Estimated by a model fitted to DFT

ML-estimated r²SCAN+rVV10 predicts that hexagonal MoSe2(0001) with a hexagonal MoP(0001) overlayer (remark: this method failed a lab check: work of separation) has a work per unit area to separate the interface into two free surfaces of 2.14 J m⁻². ML-estimated r²SCAN+rVV10 predicts that the ZnTiO3(10−14)/Al(001) interface (remark: this method failed a lab check: a work of adhesion's change between two substrates) has a reversible work per unit area to separate the interface into two free surfaces of 1.42 J m⁻². ML-estimated r²SCAN+rVV10 gives orthorhombic MoP2(010) with an orthorhombic CaAg(111) overlayer a work per unit area to separate the interface into two free surfaces of 1.79 J m⁻². ML-estimated r²SCAN+rVV10 predicts that Ibam V6Si5(110) on Pm-3m SmRh(111) has a work per unit area to separate the interface into two free surfaces of 3.69 J m⁻². ML-estimated r²SCAN+rVV10 predicts that C2/c LaNbO4(22-1) on P-3m1 La2O3(0001) has a work per unit area to separate the interface into two free surfaces of 1.65 J m⁻². ML-estimated r²SCAN+rVV10 predicts that Os(0001) on WB(110) (α-MoB structure) (remark: this method has passed no lab check, and failed one on pairs that react) has a reversible work per unit area to separate the interface into two free surfaces of 4.68 J m⁻². ML-estimated r²SCAN+rVV10 predicts that Fd-3m NdPt2(100) on Fm-3m InTe(100) has a work per unit area to separate the interface into two free surfaces of 1.79 J m⁻². ML-estimated r²SCAN+rVV10 gives rhombohedral CuFeO2(01-12) with a monoclinic Ga2O3(100) overlayer a work per unit area to separate the interface into two free surfaces of 1.76 J m⁻². ML-estimated r²SCAN+rVV10 predicts that cubic Co2FeAl(111) with a hexagonal NiAs(10-10) overlayer has a work per unit area to separate the interface into two free surfaces of 3.34 J m⁻². ML-estimated r²SCAN+rVV10 gives cubic Li2Te(111) with a tetragonal PrSF(001) overlayer a work per unit area to separate the interface into two free surfaces of 0.48 J m⁻². ML-estimated r²SCAN+rVV10 gives rhombohedral CaGa2As2(10-14) with a cubic PtSn2(111) overlayer (remark: this method failed a lab check: work of separation) a work per unit area to separate the interface into two free surfaces of 0.89 J m⁻². ML-estimated r²SCAN+rVV10 gives the Sr-terminated SrMoO3(001)/NiAl(110) interface (remark: this method has passed no lab check, and failed one on pairs that react) a reversible work per unit area to separate the interface into two free surfaces of 1.21 J m⁻². ML-estimated r²SCAN+rVV10 predicts that trigonal CaZn2P2(0001) with an orthorhombic Fe3Al2Si4(010) overlayer (remark: this method failed a lab check: work of separation) has a work per unit area to separate the interface into two free surfaces of 1.94 J m⁻². ML-estimated r²SCAN+rVV10 predicts that R-3m RbTmS2(10-11) on P63mc PbI2(0001) has a work per unit area to separate the interface into two free surfaces of 0.21 J m⁻². ML-estimated r²SCAN+rVV10 gives cubic Ag(111) with a rhombohedral Ti2O3(0001) overlayer a work per unit area to separate the interface into two free surfaces of 1.83 J m⁻². ML-estimated r²SCAN+rVV10 predicts that hexagonal BaAl2O4(0001) with a tetragonal CdAs2(100) overlayer has a work per unit area to separate the interface into two free surfaces of 0.76 J m⁻². ML-estimated r²SCAN+rVV10 predicts that orthorhombic FeB(210) with a cubic Au(100) overlayer has a work per unit area to separate the interface into two free surfaces of 2.57 J m⁻². ML-estimated r²SCAN+rVV10 predicts that tetragonal Ag2BaGeS4(001) with a tetragonal Ta4N5(001) overlayer (remark: this method failed a lab check: work of separation) has a work per unit area to separate the interface into two free surfaces of 1.19 J m⁻². ML-estimated r²SCAN+rVV10 predicts that Fm-3m Cu(110) on F-43m BN(100) (remark: this method failed a lab check: work of separation) has a work per unit area to separate the interface into two free surfaces of 2.79 J m⁻². ML-estimated r²SCAN+rVV10 predicts that cubic Ca2Nb2O7(110) with a cubic La2Zr2O7(110) overlayer has a work per unit area to separate the interface into two free surfaces of 2.63 J m⁻². ML-estimated r²SCAN+rVV10 predicts that orthorhombic YScO3(100) with a cubic CeO2(110) overlayer has a work per unit area to separate the interface into two free surfaces of 1.56 J m⁻². ML-estimated r²SCAN+rVV10 gives hexagonal ScTe(10-11) with an orthorhombic CrB(010) overlayer a work per unit area to separate the interface into two free surfaces of 3.26 J m⁻². ML-estimated r²SCAN+rVV10 gives cubic NbRh3(111) with a cubic Nb(100) overlayer a work per unit area to separate the interface into two free surfaces of 4.55 J m⁻². ML-estimated r²SCAN+rVV10 predicts that cubic GaSb(110) with an orthorhombic AlO2H(100) overlayer has a work per unit area to separate the interface into two free surfaces of 0.25 J m⁻². ML-estimated r²SCAN+rVV10 predicts that cubic Ca4Al6O13(100) with a cubic TaN(100) overlayer (remark: this method failed a lab check: work of separation) has a work per unit area to separate the interface into two free surfaces of 1.97 J m⁻². ML-estimated r²SCAN+rVV10 predicts that cubic MgTe2(110) with a tetragonal FeNi(100) overlayer (remark: this method failed a lab check: work of separation) has a work per unit area to separate the interface into two free surfaces of 1.9 J m⁻². ML-estimated r²SCAN+rVV10 predicts that rhombohedral KNdTe2(10-14) with a tetragonal Bi2MgO6(100) overlayer has a work per unit area to separate the interface into two free surfaces of 2.12 J m⁻². ML-estimated r²SCAN+rVV10 predicts that tetragonal MgF2(100) with an orthorhombic CaNb2O6(010) overlayer has a work per unit area to separate the interface into two free surfaces of 0.88 J m⁻². ML-estimated r²SCAN+rVV10 predicts that the Si-terminated Ti3SiC2(0001)/CuZn(110) interface (remark: this method has passed no lab check, and failed one on pairs that react) has a reversible work per unit area to separate the interface into two free surfaces of 2.69 J m⁻². ML-estimated r²SCAN+rVV10 predicts that Cmc21 Cs2Se3(110) on P63mc CdS(10-10) has a work per unit area to separate the interface into two free surfaces of 0.47 J m⁻². ML-estimated r²SCAN+rVV10 gives hexagonal YB2(10-10) with a rhombohedral Ni3S2(10-11) overlayer a work per unit area to separate the interface into two free surfaces of 3.06 J m⁻². ML-estimated r²SCAN+rVV10 gives orthorhombic BaCO3(001) with a rhombohedral Ti5Al2C3(0001) overlayer (remark: this method failed a lab check: work of separation) a work per unit area to separate the interface into two free surfaces of 0.94 J m⁻².